Neural-network predictions for real and hypothetical materials (not simulated directly).

At the ML-r2SCAN+rVV10 level, amorphous Ta94Fe6 oxynitride with 71% N (remark: a learned potential made the glass) shows a mass density of 9.36 g/cm^3.
At the ML-r2SCAN level, amorphous Co35Pt44B14P7 (remark: a learned potential made the glass) shows a mass density of 13.45 g/cm^3.
At the ML-r2SCAN+rVV10 level, In₂O₃-Nb₂O₅-SnO₂-ZnO glass (molar ratio 44.3:29.6:17.4:8.7) (remark: a learned potential made the glass) shows a mass density of 6.03 g/cm^3.
According to ML-r2SCAN+rVV10, Si₀.₆₉P₀.₃₁O₁.₀₃N₀.₇₅ glass (remark: a learned potential made the glass) has a mass density of 2.70 g/cm^3.
At the ML-r2SCAN+rVV10 level, Te₅₄Ge₃₁Se₁₅ glass (remark: a learned potential made the glass) shows a mass density of 5.16 g/cm^3.
At the ML-r2SCAN+rVV10 level, La₀.₅₆Hf₀.₃₁Al₀.₁₃O₀.₆₉N₀.₆₄ glass (remark: a learned potential made the glass) shows a mass density of 6.95 g/cm^3.
At the ML-r2SCAN+rVV10 level, SiO₂-doped HfO₂ glass (14 mol% SiO₂) (remark: a learned potential made the glass) shows a mass density of 8.50 g/cm^3.
At the ML-r2SCAN+rVV10 level, S₄₄Ti₃₂Al₂₄ glass (remark: a learned potential made the glass) shows a mass density of 3.35 g/cm^3.
At the ML-r2SCAN+rVV10 level, Te₃₅Sn₂₃As₂₁P₂₁ glass (remark: a learned potential made the glass) shows a mass density of 5.35 g/cm^3.
At the ML-r2SCAN+rVV10 level, Al₂O₃-SiO₂ glass (molar ratio 56.2:43.8) (remark: a learned potential made the glass) shows a mass density of 2.90 g/cm^3.
At the ML-r2SCAN level, Fe₆₆Ta₁₂Bi₁₁Si₁₁ glass (remark: a learned potential made the glass) shows a mass density of 9.42 g/cm^3.
At the ML-r2SCAN level, Mo₇₃Hf₂₇ glass (remark: a learned potential made the glass) shows a mass density of 11.29 g/cm^3.
At the ML-r2SCAN+rVV10 level, Sb₄₆Te₂₄Ge₁₇B₁₃ glass (remark: a learned potential made the glass) shows a mass density of 5.63 g/cm^3.
According to ML-r2SCAN+rVV10, BaO-SiO₂-ZrO₂ glass (molar ratio 46:29:25) (remark: a learned potential made the glass) has a mass density of 4.69 g/cm^3.
At the ML-r2SCAN+rVV10 level, Si₀.₉₆B₀.₀₄O₀.₁₁N₁.₂₅ glass (remark: a learned potential made the glass) shows a mass density of 2.99 g/cm^3.
According to ML-r2SCAN+rVV10, ZnO-B₂O₃-Ta₂O₅ glass (molar ratio 54:25.5:20.4) (remark: a learned potential made the glass) has a mass density of 5.51 g/cm^3.